The following values are all machine-learning estimates of the named functional's results, rather than calculations or measurements. Some random noise has been added.

This section concerns P substituting for Ge at the Pt/Ge(110) interface (remark: an idealized interface), whose energy of segregation (dopant at the optimal interface site minus dopant in the semiconductor) in ML-predicted r2SCAN is -1.61 eV.
Property: interfacial segregation energy; system: Sn on a host lattice site at an interface site in the Ni2Si/SiGe(110) stack (remark: an idealized interface); ML-predicted r2SCAN value: about -0.5 eV.
The ML-predicted r2SCAN result for the segregation energy (energy change on moving the dopant from inside the semiconductor to its most stable interface site) of a single H interstitial at the boundary between Si(111) and a film of NbNi3 (relaxed from COD 1522733) (remark: an idealized interface) is -1.0 eV.
We consider Ti2Pd on Si(110) with P on a host lattice site at the interface (remark: an idealized interface), for which the ML-predicted r2SCAN segregation energy is -1.52 eV.
ML-predicted r2SCAN | Zn on the Si sublattice located at the SiGe(001)/EuSi2 boundary (remark: an idealized interface) | best-site segregation energy | -0.7 eV
In this work, the dopant segregation energy (best interface site relative to the semiconductor interior, negative if the interface is preferred) for the C_i defect at the junction of HfIr3 and Si(111) (remark: an idealized interface) at the ML-predicted r2SCAN level is about -2.2 eV.
Q: What is the ML-predicted r2SCAN segregation energy (final minus initial energy as the dopant leaves the semiconductor interior for the best interface site) for substitutional As on the Si site at the boundary between SiGe(110) and a film of TiSi2 (remark: an idealized interface)? A: about -0.9 eV.
